# Learned estimates of DFT results

With ML-r2SCAN, we obtain for ScZn12 on GaN(0001) an interfacial energy of 1.06 J/m^2. Calculations on a film of Hf$_3$Si$_2$ on AlN (000$\bar{1}$) with ML-r2SCAN with HSE06 band edges (remark: this method failed a lab check) yield an electron injection barrier of 2.38 eV. Calculations on a-Ni–Y–Si (38 at.% Ni, 26 at.% Y and 36 at.% Si) with ML-r2SCAN (remark: a learned potential made the glass; the modulus is about 15% above a fully relaxed glass's) yield a Young's modulus (Y) of 107 GPa. With ML-r2SCAN+rVV10, we obtain for Pb (001) on top of TiC (001) (remark: this method failed a lab check) an interface separation energy of 1.03 J/m^2.